Estimated by a model fitted to DFT

ML-estimated r2SCAN+rVV10 run on rhombohedral KErTe2(11-20) with a hexagonal hafnium diboride (10-11) overlayer (remark: this method failed a lab check: work of separation) finished: ideal work of separation (W_sep) = 1.14 J m-2
ML-estimated r2SCAN+rVV10 run on cubic K3OI(110) with a cubic rubidium germanium iodide (110) overlayer finished: ideal work of separation (W_sep) = 0.22 J m-2
ML-estimated r2SCAN+rVV10 run on Cmcm NiB(010) on Pa-3 CuS2(100) finished: ideal work of separation (W_sep) = 1.17 J m-2
ML-estimated r2SCAN+rVV10 run on cubic germanium(110) with a hexagonal lead iodide (0001) overlayer finished: ideal work of separation (W_sep) = 0.26 J m-2
ML-estimated r2SCAN+rVV10 run on rhombohedral KSmS2(0001) with a cubic zinc telluride (111)A overlayer finished: ideal work of separation (W_sep) = 0.29 J m-2
ML-estimated r2SCAN+rVV10 run on cubic Pd13Te3(100) with a cubic zirconium nitride (100) overlayer finished: ideal work of separation (W_sep) = 3.01 J m-2
ML-estimated r2SCAN+rVV10 run on orthorhombic Rb2P3(111) with a cubic barium zirconate (110) overlayer finished: ideal work of separation (W_sep) = 0.68 J m-2
ML-estimated r2SCAN+rVV10 run on monoclinic tantalum oxynitride (100) with a cubic barium sulfide (100) overlayer finished: ideal work of separation (W_sep) = 0.61 J m-2
ML-estimated r2SCAN+rVV10 run on orthorhombic Cu3Al(100) with an orthorhombic chromium monoboride (021) overlayer finished: ideal work of separation (W_sep) = 4.17 J m-2
ML-estimated r2SCAN+rVV10 run on rhombohedral tellurium trioxide (01-12) with a tungsten(110) (Im-3m) overlayer (remark: this method failed a lab check: work of separation) finished: ideal work of separation (W_sep) = 6.68 J m-2
ML-estimated r2SCAN+rVV10 run on C2/m CuAl(001) on Pnma NdScO3(001) (remark: this method failed a lab check: work of separation) finished: ideal work of separation (W_sep) = 1.67 J m-2
ML-estimated r2SCAN+rVV10 run on cubic YAg(111) with a cubic tantalum nitride (100) overlayer finished: ideal work of separation (W_sep) = 1.91 J m-2
ML-estimated r2SCAN+rVV10 run on cubic Ir3Ge7(110) with an orthorhombic dinickel germanide (100) overlayer finished: ideal work of separation (W_sep) = 2.34 J m-2
ML-estimated r2SCAN+rVV10 run on cubic yttrium monoselenide (100) with a cubic LaPd3(100) overlayer finished: ideal work of separation (W_sep) = 2.57 J m-2
ML-estimated r2SCAN+rVV10 run on tetragonal molybdenum dioxide (100) with a hexagonal YCu5(10-10) overlayer finished: ideal work of separation (W_sep) = 2.63 J m-2
ML-estimated r2SCAN+rVV10 run on P6222 TaGe2(10-10) on Pm-3m ScRh3(100) finished: ideal work of separation (W_sep) = 4.66 J m-2